A fitted model's guesses for real and hypothetical materials (not first-principles results):

NaLiGd2F8 [I4/mmm] / ML-r²SCAN shifted to the HSE06 gap / birefringence in the long-wavelength limit 0.0087
LaNi4Zn2 [I4/mmm] / ML-r2SCAN meta-GGA / LSPR quality factor −ε′/ε″ (λ = 633 nm) 0.27
CaBi2SnO6 [R3] / ML-r2SCAN meta-GGA / max. longitudinal piezo coefficient d 92.9 pC/N
Nb4HfPd5 [P4/mmm] / ML-r2SCAN meta-GGA / bulk modulus B 197 GPa
Ca3OsN6 [P21/c] / ML-r²SCAN shifted to the HSE06 gap / index of refraction at 589 nm 3.33
germanium dichloride (GeCl2) [R-3m] / ML-r²SCAN+rVV10 / K/G 1.91
NaPO2 [P2/c] / ML-r²SCAN shifted to the HSE06 gap / Abbe number 24.2
Sr3MgGe2 [Ibam], evaluated at temperature T = 300 K / ML-r2SCAN meta-GGA / percentage of lattice thermal conductivity from wave-like tunnelling 10.4